Neural-network predictions for materials that may not exist (not simulated directly):

formula, space group, system, method, remark, result
Ti5PdBi3, P-62m, -, ML-r²SCAN+rVV10, -, atomisation energy per atom including spin-orbit effects 4.12 eV per atom
CaFeIrSb2, I-4m2, -, ML-DFT-r2SCAN, -, Im ε_inter at ħω = 0.75 eV 31.7
Mg4ZnS5, C2/m, -, ML-r²SCAN+rVV10, -, net magnetization 0.000 μB per atom
BaCaTi2N4, P4mm, -, ML-DFT-r2SCAN, -, mean energy of the longitudinal polar phonons 62.0 meV
Ca5Sb4O15, P-3m1, at 300 K, ML-DFT-r2SCAN, -, heat-capacity-weighted mean anharmonic linewidth relative to frequency (%) 3.83
RhTeS, P2_13, "neutral vacancy on the S sublattice (VS), S-rich chemical potentials", ML-DFT-r2SCAN, -, formation energy of the unrelaxed defect 1.93 eV
BaAg3Al5, Cmcm, -, ML-DFT-r2SCAN, -, reflectance at the dip 59.2 %
Ir(001) on V2C(110) (ζ-Fe2N structure), -, -, ML-r²SCAN+rVV10, this method failed a lab check, work of adhesion W_ad (at most 2γ_metal) 5.5 J m⁻²
LaZr3Zn12GeRh2, R3m, -, ML-DFT-r2SCAN, -, lowest bare plasma energy over all polarisations 1.94 eV
Ag2YSbS4, P2/m, -, ML-r²SCAN shifted to the HSE06 gap+SOC, -, n at 589 nm 4.43
MgTi2O5, Cmcm, -, ML-DFT-r2SCAN, -, crystal density 3.67 g/cm3
FeNiPd, P4_2/mmc, -, ML-DFT-r2SCAN, -, worst-axis resistivity scaling figure of merit ρ_0 × λ 11.6 ×10⁻¹⁶ Ω m²
rhombohedral B13N2, -, for T = 300 K, ML-DFT-r2SCAN, -, lattice thermal conductivity at a grain size of 100 nm 39.3 W m-1 K-1
Sc2GeAs, Cmcm, -, ML-DFT-r2SCAN, -, CIELAB lightness 71.9
Sr2MgPt3Zn4, P-4m2, -, ML-DFT-r2SCAN, -, Im ε_inter at ħω = 0.75 eV 47.3
Li2WSe4, I-42m, -, ML-r²SCAN+rVV10 and r²SCAN, -, centre of the most intense infrared absorption band 362 cm^-1
Na2ScF5, Cmcm, S on F's site, ML-r²SCAN with HSE06 band edges, further charges may be stable, charge-state transition level (0/−1) under the CBM 4.17 eV
LiZrSe2, I4_1/amd, -, ML-r²SCAN+rVV10, -, Poisson's ratio σ 0.234
CrCo5Au2, I4/mmm, -, ML-DFT-r2SCAN, -, reflectivity (450 nm) 61.3 %
Ta2Sc5Mo, Pbam, -, ML-DFT-r2SCAN, -, "ħω_p,min 1.92 eV"
NbZnGaPt, I-4m2, -, ML-DFT-r2SCAN, -, Debye-averaged speed of sound 2.55 km s⁻¹
Sr6AgIn5, Cmmm, -, ML-DFT-r2SCAN, -, interband ε_2 averaged over 800–2500 nm 24.0
LaGa3(BO3)4, R32, -, ML-DFT-r2SCAN, -, Fröhlich polaron constant α of conduction electrons 5.6
Zn2CrIr9, P4/mmm, -, ML-DFT-r2SCAN, -, density of states at the Fermi energy 0.89 per eV per atom